Rough figures, taken from calculations and perturbed at random.

For a Be-for-Ga substitution complexed with a F-for-O substitution in monoclinic gallium(III) oxide, approximate r²SCAN gives the pairing energy (isolated defects minus complex) for (Be_Ga–F_O)⁰ formed from Be_Ga⁻¹ + F_O⁺¹ as 1.41 eV.
The work of separation obtained with approximate r2SCAN+rVV10 for Ru(0001) on Ru-ended RuSi(111) (caesium chloride structure) is 4.58 J/m^2.
Approximate HSE puts the trap depth E_c − E_t (0/−1) for a B-for-Ga substitution complexed with a vacant Ga site in zinc-blende gallium(III) arsenide (remark: B_Ga–v_Ga can rearrange into a lower defect) at about 0.88 eV.
When interstitial Pt diffusion in cadmium telluride (F4̄3m, no. 216, zinc-blende, charge state 0) is treated with approximate HSE, the 3D migration barrier is about 0.51 eV.
According to approximate r2SCAN (VASP, relaxed), the segregation energy relative to the bulk for the Sb-for-Si substitution in layer 2 of wide a-Ti₀.₅₀(Si,Ge)0.50/Si₀.₅Ge₀.₅ interface sample 1 (site 1, NN: 3 Ge + 1 Si) equals -0.89 eV.
For Zn migration by the vacancy mechanism in W (Im-3m, bcc, on W's site, paired with a vacancy of W), approximate r²SCAN gives the diffusion activation energy Q as 5.88 eV.
For a system consisting of interstitial Cl diffusion in zirconium orthosilicate (I4₁/amd, no. 141, zircon-type, charge state +1), the approximate r²SCAN migration barrier height along [0 0 1] is 0.47 eV.
Turning to S in a void on the film side of the a-Ti₀.₅₀Si₀.₅₀/Si interface (sample 6, site 3, coordinated by 1 Ti and 4 Si), the approximate HSE06 + SOC segregation energy relative to the bulk amounts to -2.0 eV.
For the pairing energy (isolated defects minus complex) for Fermi level in the middle of the gap of Ag on Cd's site next to As on Te's site in zinc-blende CdTe (F-43m), approximate HSE yields about -0.25 eV.
If you need the band offset shift (GaAs − Ge) for S in place of Ge at the interface of GaAs on Ge(110) (1.46×10¹⁴ per cm²) (remark: another sort of site lies lower), approximate HSE gives about 0.4 eV.
Next is the AlN/GaN(0001) interface, where approximate r²SCAN puts the valence-band edge of AlN above that of GaN at -0.43 eV.
Entry for the SnSe₂/In2Se3-oct vdW heterojunction: approximate r2SCAN+rVV10 with HSE06 band edges conduction-band edge of the top layer above that of the bottom layer = 0.00 eV.
For C on O's site next to Ti on In's site in bixbyite In2O3 (Ia-3) (remark: the host may rearrange around C_O–Ti_In(+5); C_O–Ti_In(+5) may not be converged), approximate r²SCAN gives the metastable trap level E_t − E_v (+5/+4) as about 1.2 eV.
In the case of a vacancy of Ge next to interstitial O in zinc-blende SiGe (F-43m, an ordered alloy) (remark: the host may rearrange around v_Ge–O_i(-1); v_Ge–O_i(-2) can rearrange into a lower defect; the host may rearrange around v_Ge–O_i(-2); v_Ge–O_i can rearrange into a lower defect), the trap level E_t − E_v (−1/−2) from approximate r²SCAN is 0.66 eV.
The approximate r²SCAN functional places the dopant energy at the interface relative to that in bulk In₀.₅Ga₀.₅As for Se substituting for As at the In₀.₅Al₀.₅As/In₀.₅Ga₀.₅As(001) heterointerface (0.72×10¹⁴ per cm²) at 0.1 eV.
